A fitted model's guesses for possibly hypothetical materials (not calculations):

When MgCdSeTe [P3m1] is calculated with ML-r2SCAN and r2SCAN+rVV10, the static dielectric constant κ is 8.6.

We ran ML-r2SCAN on Y2Al3In9N14 [P-1] and found that its static dielectric constant κ is 13.8.